## InAl2Ge2 [P-3m1, no. 164], (10-12) slab
ML-r²SCAN results
electron work function: 4.37 eV

## Sr2TeZn4Ga3 [P-4m2], Ga and Zn on each other's sites, charge: 0
ML-r²SCAN results
swap energy ΔE_swap for two nearby atoms: -0.07 eV

## hexagonal TaB2(10-11) on stannite Cu2CdSnTe4(101)
ML-r2SCAN+rVV10 results
remark: this method failed a lab check
work of separation (WoS): 1.13 J m-2

## Ir2Au3 [P63/mmc], (10-11) surface
ML-r²SCAN results
surface energy σ: 1.41 J m-2

## a-Si–Mg–O–N (27.5 at.% Si, 14.2 at.% Mg, 36.8 at.% O and 21.6 at.% N)
ML-r²SCAN results
remark: a learned potential made the glass
ΔE_f: -2.18 eV/atom

## amorphous La76Y13N11 oxide
ML-r2SCAN+rVV10 results
remark: a learned potential made the glass
Young's modulus of elasticity: 82 GPa

## Hf7Zr14NbNiPt [P-31c]
ML-r²SCAN results
resistivity ρ at 300 K: 142 μΩ-cm

## ThScNi [Ima2, no. 46]
ML-r²SCAN results
plasma energy ħω_p: 2.71 eV

## Sc3Sb5Te9Se3 [P2_1, no. 4], migration of the Sc vacancy, ion charge: 3, path: the easiest
ML-HSE06 on a learned potential's paths results
migration barrier E_m: 1.41 eV

## Hf15WO9N16 [P1, no. 1], neutral N vacancy defect, nitrogen-rich environment
ML-r²SCAN results
ΔE_f: 2.98 eV

## Pd4SnH2 [C2]
ML-r²SCAN results
estimated band gap E_g: 0.00 eV

## YZr3Sc2Zn6 [Fmm2, no. 42]
ML-r²SCAN results
plasma energy ħω_p: 2.67 eV